These calculated values have been blurred a little, so none is exact

F in place of one O atom next to a La vacancy in rhombohedral LaAlO3 was studied in approximate HSE06, where its binding energy of the pair in charge state -2 equals 0.86 eV.
O substituting for As paired with the As vacancy in zinc-blende AlAs was studied in approximate HSE06 (remark: the host may rearrange around O_As–v_As(+2); O_As–v_As can rearrange into a lower defect), where its pair binding energy (O_As(+1) + v_As(+1) → O_As–v_As(+2)) equals 0.6 eV.
Within approximate HSE06, substitutional sulfur on the oxygen sublattice next to a Zr_Si substitution in α-quartz SiO2 (remark: the host may rearrange around S_O–Zr_Si(+2); S_O(+2) may not be converged; the host may rearrange around S_O(+2)) is found to have an energy released by the reaction S_O(+2) + Zr_Si(0) → S_O–Zr_Si(+2) of 2.81 eV.
Within approximate HSE06, Sc on Hf's site next to a vacancy of O in o-HfO2 in Pca21 is found to have a binding energy (positive if they attract) (between neutral defects) of 3.35 eV.
Within approximate HSE06, a single Li interstitial in the first coordination shell of substitutional C on the Ge site in germanium is found to have a binding energy, neutral complex from neutral partners of 0.41 eV.
An Al_Si substitution paired with Ti in place of one Si atom in 4H-SiC was studied in approximate HSE06, where its association energy for Al_Si(-1) + Ti_Si(0) → Al_Si–Ti_Si(-1) equals 0.41 eV.
Within approximate HSE06, the O_As-Te_As complex in zinc-blende GaAs (remark: the host may rearrange around O_As–Te_As(0); the host may rearrange around O_As(-1)) is found to have a complex binding energy, O_As(-1) + Te_As(+1) → O_As–Te_As(0) of 0.77 eV.
Within approximate HSE06, the H interstitial as a nearest neighbour of Mg occupying one Ga site in wurtzite GaN is found to have a binding energy (positive if they attract) (between neutral defects) of 4.42 eV.